Approximate values: calculated results with some random noise added.

This section concerns the cubic NiAl (110)/tetragonal CdSiAs2 (110) interface (remark: this method failed a lab check: a barrier's change between two metals on one substrate), whose electron barrier in approximate r2SCAN+rVV10 with HSE06 band edges is about 0.91 eV.
The metastable transition level above valence band (-3/-4) that approximate HSE06 assigns to the Si–F complex (SiHf–FO) in hafnon (HfSiO4) is about 6.84 eV.
The short answer is that the approximate r2SCAN+rVV10 with HSE06 band edges valence offset (film less substrate) for rhombohedral InSe (0001)/orthorhombic PbO (100) is -0.50 eV.
Within the approximate PBE0 approximation, the transition level above valence band (+6/+4) for the Si–C complex (SiHf–CO) in HfZrO4 (Pc, compositionally ordered alloy) (remark: the host may rearrange around C_O–Si_Hf(+6); C_O–Si_Hf(+6) may not be converged) takes the value 2.45 eV.
Within the approximate r2SCAN approximation, the top of the highest hop in which the guest moves for diffusion of Ti-site W via Ti vacancies in rock-salt TiC (Fm-3m) (remark: The C atoms round a vacancy of Ti can bond to each other in many ways, of which a search meets only some) takes the value 6.70 eV.
We consider Al_Ge or Al_Si at the Ge/Si(001) interface (at a coverage of 1.69 × 10¹⁴ atoms cm⁻²), for which the approximate HSE06 segregation energy (from the interior of Ge) is about 0.16 eV.
The approximate r2SCAN number for the transition level above valence band (+1/0) of the Sn–Fe complex (SnGa–FeGa) in β-Ga2O3 is about 2.62 eV.
